formula  space group  functional  refractive index n (λ → ∞)
orthorhombic GaAl3Ra6P8  Pnma, #62  ML-r2SCAN+rVV10 shifted to the HSE06 gap  2.85
monoclinic Ru3Hg2O8  C2/m, #12  ML-r2SCAN shifted to the HSE06 gap  2.96
orthorhombic BeHg2S3  Cmc21, #36  ML-r2SCAN+rVV10 shifted to the HSE06 gap  2.62
Pb2Cu2PuSe5  C2/m  ML-r2SCAN+rVV10 shifted to the HSE06 gap  3.55